compound, space group, method, result
Ga₂Ge₃Ho₂Ni₉O₂₁, "I4/mcm, no. 140", ML-DFT-HSE06, electronic permittivity 4.17
hexagonal perovskite Ba₅O₁₅Ta₄, -, ML-DFT-r2SCAN, electronic permittivity 4.38
AcBa₂F₂O₆V, "R3, no. 146", ML-DFT-HSE06, electronic permittivity 3.06
Ca₂NbO₆Tl, "P1̄, no. 2", ML-DFT-r2SCAN, electronic permittivity 4.80
H₁₈C₁₅SN₄O₂, "P1, no. 1", ML-DFT-r2SCAN, electronic permittivity by r2SCAN 2.86
F₆OZn₄, "P4₂/nmc, no. 137", ML-DFT-r2SCAN, electronic permittivity 2.73
Ag₂CoInO₄, "C2/c, no. 15", ML-DFT-r2SCAN, electronic permittivity by r2SCAN 7.08
Ag₃Ba₃F₇S, "P6̄m2, no. 187", ML-r2SCAN+U and HSE06, electronic permittivity 3.23
PdS₃Se, "C2/m, no. 12", ML-DFT-HSE06, electronic permittivity 7.93
Be₃Cd₃Se₂Te₄, "I4̄2m, no. 121", ML-DFT-r2SCAN, electronic permittivity by r2SCAN 6.90
As₂Be₂Ca₃Se₂, "I4̄2m, no. 121", ML-DFT-r2SCAN, electronic permittivity by r2SCAN 7.25
barium orthogermanate (Ba₂GeO₄), "Pnma, no. 62", ML-DFT-r2SCAN, electronic permittivity 3.45
Mg4Se3S, R3m, ML-DFT-HSE06, electronic permittivity 4.09
Cs6HfBiPd4Rh, C2, ML-DFT-r2SCAN, electronic permittivity 7.77
rubidium chlorate (RbClO₃), "R3m, no. 160", ML-DFT-r2SCAN, electronic permittivity 2.38
La₃O₈Se₂Ti₃, "P2₁/m, no. 11", ML-DFT-HSE06, electronic permittivity 5.35
KLuSe₃Sn, "Cmcm, no. 63", ML-DFT-HSE06, electronic permittivity 7.05
As₅MgMnP, "Cc, no. 9", ML-DFT-HSE06, electronic permittivity 11.9
Rb₂SO₄·H₂O, "P2₁, no. 4", ML-DFT-HSE06, electronic permittivity 2.18
åkermanite (dicalcium magnesium disilicate), -, ML-DFT-HSE06, electronic permittivity 2.64
Mg₃O₉SrTa₂, "Aem2, no. 39", ML-DFT-HSE06, electronic permittivity 3.76
AgH₄Na₃, "Pmn2₁, no. 31", ML-DFT-r2SCAN, electronic permittivity by r2SCAN 3.44
Ag₂CaGeSeTe₃, "P1, no. 1", ML-DFT-r2SCAN, electronic permittivity 9.3
Ca₃F₃₂K₈Ni₉, "Cc, no. 9", ML-DFT-r2SCAN, electronic permittivity by r2SCAN 2.28
AlBeCaN₄P, "P3₁, no. 144", ML-r2SCANh, electronic permittivity 4.31
Ba₃Ga₃O₁₄Sn₂Ta, "P321, no. 150", ML-r2SCANh, electronic permittivity 3.48
O₃Tl, "P4₃2₁2, no. 96", ML-DFT-HSE06, electronic permittivity 4.85
CsGe₃O₉Ta, "P2₁/c, no. 14", ML-DFT-r2SCAN, electronic permittivity 3.14
CFrLiO₃, "P2₁/c, no. 14", ML-DFT-r2SCAN, electronic permittivity 2.57
NNaNbO₅TaZn, "P4mm, no. 99", ML-DFT-r2SCAN, electronic permittivity by r2SCAN 5.07
SrVPbO4F, Pbca, ML-DFT-r2SCAN, electronic permittivity by r2SCAN 3.80
N₁₃Sc₇WZn₆, "R3̄m, no. 166", ML-DFT-r2SCAN, electronic permittivity by r2SCAN 9.0